Neural-network predictions for known or invented materials:

Calculations on Zn2CaBaF8 (I-4, no. 82) with ML-HSE06 yield an α_el of 12 Å³ per formula unit. Calculations on Tm2Mo4O15 (P21/c) with ML-r²SCAN yield an α_el of 34 Å³ per formula unit. Calculations on Ca2Tb4ZrTiO12 (R3) with ML-r²SCAN yield an α_el of 31 Å³ per formula unit. With ML-r²SCAN and HSE06, we obtain for Ba5V5Cu8O21 (P-4) an α_el of 72 Å³ per formula unit. With ML-HSE06, we obtain for LaYCa2O6 (R3, no. 146) an α_el of 17 Å³ per formula unit. Calculations on WO2Br2 (Cmcm, no. 63) with ML-r²SCAN and r²SCAN+rVV10 yield an α_el of 15 Å³ per formula unit. Calculations on Zn2Mg2TeSeF12 (P2_12_12_1, no. 19) with ML-r²SCAN+U+rVV10 and HSE06 yield an α_el of 18 Å³ per formula unit. With ML-r²SCAN, we obtain for LaPN2 (C2/c, no. 15) an α_el of 10 Å³ per formula unit. Calculations on BiCl3 (R-3c, no. 167) with ML-HSE06 yield an α_el of 13 Å³ per formula unit. Calculations on CeAg2P2 (P-3m1, no. 164) with ML-r²SCAN yield an α_el of 22 Å³ per formula unit. Calculations on TaSO4F (C2/c, no. 15) with ML-HSE06 yield an α_el of 10 Å³ per formula unit. With ML-HSE06, we obtain for InO2 (I4/mmm, no. 139) an α_el of 4.7 Å³ per formula unit. Calculations on GaIn2Cu3O6 (C2/m, no. 12) with ML-HSE06 yield an α_el of 20 Å³ per formula unit. With ML-HSE06, we obtain for ZrSr3F10 (Cmcm, no. 63) an α_el of 14 Å³ per formula unit. With ML-HSE06, we obtain for NbCoLaBaO6 (P1, no. 1) an α_el of 17 Å³ per formula unit. With ML-HSE06, we obtain for GaTi9Ce3O21 (Cm, no. 8) an α_el of 54 Å³ per formula unit. Calculations on Ba2ZrSi2Bi2F22 (P21/m) with ML-r²SCAN yield an α_el of 29 Å³ per formula unit. Calculations on MnAg2O3 (C2/c, no. 15) with ML-HSE06 yield an α_el of 12 Å³ per formula unit. Calculations on Sr2AsCl (Pnnm) with ML-HSE06 yield an α_el of 18 Å³ per formula unit. With ML-r²SCAN and r²SCAN+rVV10, we obtain for Al2Fe4O12 (P-1, no. 2) an α_el of 14 Å³ per formula unit. Calculations on IrSeF (P3m1, no. 156) with ML-r²SCAN and r²SCAN+rVV10 yield an α_el of 8 Å³ per formula unit. With ML-r²SCAN, we obtain for PtSr4O6 (R-3c, no. 167) an α_el of 20 Å³ per formula unit. Calculations on La2AgAuO2Te2 (R-3c) with ML-HSE06 yield an α_el of 29 Å³ per formula unit. Calculations on Zn2Cu2OF6 (C2, no. 5) with ML-HSE06 yield an α_el of 11 Å³ per formula unit. Calculations on ZnY7I12 (R-3, no. 148) with ML-r²SCAN and r²SCAN+rVV10 yield an α_el of 85 Å³ per formula unit. With ML-HSE06, we obtain for VSr2O4F (Pna2_1, no. 33) an α_el of 11 Å³ per formula unit. With ML-r²SCAN, we obtain for Ag2NaKC2O6 (P-1, no. 2) an α_el of 16 Å³ per formula unit. With ML-HSE06, we obtain for Sr6FeGaB6O18 (R-3, no. 148) an α_el of 37 Å³ per formula unit. With ML-HSE06, we obtain for TiInLiO4 (Pnma, no. 62) an α_el of 9 Å³ per formula unit. With ML-r²SCAN, we obtain for NaSbB2O6 (Cc) an α_el of 10 Å³ per formula unit. With ML-r²SCAN, we obtain for K3IO5 (Cmcm, no. 63) an α_el of 13 Å³ per formula unit. With ML-HSE06, we obtain for IrAlLaS6 (P-31c, no. 163) an α_el of 33 Å³ per formula unit.